Output of a DFT surrogate for known or invented materials

Ni3Nb(PO4)4 (#6) was studied in ML-r2SCAN+U, where its B_0 equals 64 GPa.

Within ML-r2SCAN, Rh5Ni (Cmmm) is found to have a Drude plasma energy ħΩ_p of 5.7 eV.

Within ML-r2SCAN, stranskiite (CuZn2(AsO4)2) (remark: without LO-TO splitting) is found to have a top zone-centre optical mode of 873 cm^-1.

Within ML-HSE06 + spin-orbit coupling, In0.5625Ga0.4375As0.8125Sb0.1875/Al0.125Ga0.875Sb on GaSb(001) (remark: this method failed a lab check) is found to have an E_v(In0.5625Ga0.4375As0.8125Sb0.1875) - E_v(Al0.125Ga0.875Sb) of -0.3 eV.